Neural-network predictions:

formula	functional	remark	electron barrier [eV]
monoclinic ZrSe3 (001) with a monoclinic TaAs2 (100) overlayer	ML-r2SCAN+rVV10 with HSE06 band edges	this method failed a lab check	0.17
rhombohedral LaAlO3 (01-12) with a fcc Al (111) overlayer	ML-r2SCAN+rVV10 with HSE06 band edges	this method failed a lab check	1.87
cubic Ir (110) with a cubic FeRh (110) overlayer	ML-r2SCAN+rVV10 with HSE06 band edges	this method failed a lab check	1.17
rhombohedral Sb2Te2Se (0001) with an orthorhombic Ag3Sn (100) overlayer	ML-r2SCAN+rVV10 with HSE06 band edges	this method failed a lab check	-0.30
Fm-3m Al(111) on P4/nmm WO3(001)	ML-r2SCAN+rVV10 with HSE06 band edges	this method failed a lab check	-0.85
monoclinic LaVO4 (010) with a hexagonal MoN (10-10) overlayer	ML-r2SCAN+rVV10 with HSE06 band edges	this method failed a lab check	0.77
Pm-3m ScPt3(111) on R-3m SrNiF6(11-20)	ML-r2SCAN+rVV10 with HSE06 band edges	this method failed a lab check	0.46
cubic BeSe (100) with a hexagonal NiSb (0001) overlayer	ML-r2SCAN+rVV10 with HSE06 band edges	this method failed a lab check	1.77
SiO2 (001) [I-42d] with a rock-salt LaBi (100) overlayer, fit 3	ML-r2SCAN+rVV10 with HSE06 band edges	this method failed a lab check	2.80
SnSe (100) [Pnma] with a C15 MgCu2 (110) overlayer	ML-r2SCAN+rVV10 with HSE06 band edges	this method failed a lab check	0.19
F-43m NiMnSb(111) on R-3m CuRhO2(10-14)	ML-r2SCAN+rVV10 with HSE06 band edges	this method failed a lab check	1.23
Pnma IrGe(001) on C2/c PrNbO4(22-1)	ML-r2SCAN+rVV10 with HSE06 band edges	this method failed a lab check; 4f levels left out	1.47
trigonal SnSe2 (0001) with a trigonal Ti2O (01-11) overlayer	ML-r2SCAN+rVV10 with HSE06 band edges	this method failed a lab check	0.27
orthorhombic PbZrO3 (011) with a TiSi2 (001) [Cmcm] overlayer, fit 2	ML-r2SCAN+rVV10 with HSE06 band edges	this method failed a lab check	0.98
Fm-3m Ir(110) on P-1 Nb2Se9(001)	ML-r2SCAN+rVV10 with HSE06 band edges	this method failed a lab check	0.83
P-6m2 MoP(10-10) on C2/c PaCl5(110)	ML-r2SCAN+rVV10 with HSE06 band edges	this method failed a lab check	0.88
emplectite BiCuS2 (001) with a tetragonal CoPt (100) overlayer	ML-r2SCAN+rVV10 with HSE06 band edges	this method failed a lab check	0.12
trigonal GeO2 (10-11) with a fcc Al (111) overlayer	ML-r2SCAN+rVV10 with HSE06 band edges	this method failed a lab check	0.43
PbFCl-type LaSF (001) with a β-W (100) overlayer	ML-r2SCAN+rVV10 with HSE06 band edges	this method failed a lab check	-0.14
NbSmSb (110) [F-43m] with an orthorhombic Cu3Sn (001) overlayer	ML-r2SCAN+rVV10 with HSE06 band edges	this method failed a lab check; 4f levels left out	0.40
P63/mmc Tm(10-10) on Pm-3m SrTiO3(110)	ML-r2SCAN+rVV10 with HSE06 band edges	this method failed a lab check; 4f levels left out	0.04
Cmcm Y3Ge4(001) on Fm-3m KF(100), fit 2	ML-r2SCAN+rVV10 with HSE06 band edges	this method failed a lab check	1.09
orthorhombic Bi2S3 (100) with a cubic TmAu (110) overlayer	ML-r2SCAN+rVV10 with HSE06 band edges	this method failed a lab check; 4f levels left out	-0.16
cubic Dy2O3 (110) with a tetragonal TiH2 (101) overlayer	ML-r2SCAN+rVV10 with HSE06 band edges	this method failed a lab check; 4f levels left out	1.65